# ML estimates

| Crystal | Space group | System | Functional | Result |
|---|---|---|---|---|
| LiGa3P2Se2 | No. 42 | - | ML-r2SCAN meta-GGA | direction-averaged phonon thermal conductivity of the isotopically pure crystal at 300 K from the Boltzmann transport equation with r2SCAN 18.5 W/mK |
| Zn8Bi3P13 | No. 1 | temperature: 300 | ML-r2SCAN+rVV10 | direction-averaged phonon thermal conductivity of the isotopically pure crystal at 300 K from the Boltzmann transport equation with r2SCAN 6.1 W/mK |
| FrRbY2Se4 | No. 6 | evaluated at temperature T = 300 K | ML-r2SCAN+rVV10 | lattice thermal conductivity without isotope scattering 1.86 W/mK |
| Ca3MoS6 | No. 137 | - | ML-r2SCAN meta-GGA | direction-averaged phonon thermal conductivity of the isotopically pure crystal at 300 K from the Boltzmann transport equation with r2SCAN 1.66 W/mK |
| chromium niobate (CrNbO4) | No. 13 | evaluated at temperature T = 300 K | ML-r2SCAN meta-GGA | lattice thermal conductivity without isotope scattering 14.2 W/mK |
| Al2Si4H7O3 | No. 2 | evaluated at temperature T = 300 K | ML-r2SCAN meta-GGA | lattice thermal conductivity without isotope scattering 5.4 W/mK |
| Mg3In3Co2I3F30 | No. 148 | evaluated at temperature T = 300 K | ML-r2SCAN meta-GGA | lattice thermal conductivity without isotope scattering 1.84 W/mK |
| BaErCuSe3 | No. 63 | - | ML-r2SCAN+rVV10 | direction-averaged phonon thermal conductivity of the isotopically pure crystal at 300 K from the Boltzmann transport equation with r2SCAN 2.32 W/mK |
| BaMgMnF7 | No. 14 | evaluated at temperature T = 300 K | ML-r2SCAN+U | lattice thermal conductivity without isotope scattering 1.44 W/mK |
| FeScF5 | No. 15 | evaluated at temperature T = 300 K | ML-r2SCAN+U | lattice thermal conductivity without isotope scattering 2.72 W/mK |
| Rb8Fe4Se5S5 | No. 111 | evaluated at temperature T = 300 K | ML-r2SCAN meta-GGA | lattice thermal conductivity without isotope scattering 0.66 W/mK |
| CdZn3Se4 | P-43m | - | ML-r2SCAN+rVV10 | direction-averaged phonon thermal conductivity of the isotopically pure crystal at 300 K from the Boltzmann transport equation with r2SCAN 8.3 W/mK |
| InGeTaO6 | No. 102 | - | ML-r2SCAN meta-GGA | direction-averaged phonon thermal conductivity of the isotopically pure crystal at 300 K from the Boltzmann transport equation with r2SCAN 12.7 W/mK |
| GaVO4 | Pna21 | - | ML-r2SCAN meta-GGA | direction-averaged phonon thermal conductivity of the isotopically pure crystal at 300 K from the Boltzmann transport equation with r2SCAN 1.88 W/mK |
| strontium titanate (SrTiO3) | No. 15 | evaluated at temperature T = 300 K | ML-r2SCAN meta-GGA | lattice thermal conductivity without isotope scattering 2.15 W/mK |
| Bi2SbS6 | No. 3 | evaluated at temperature T = 300 K | ML-r2SCAN+rVV10 | lattice thermal conductivity without isotope scattering 0.95 W/mK |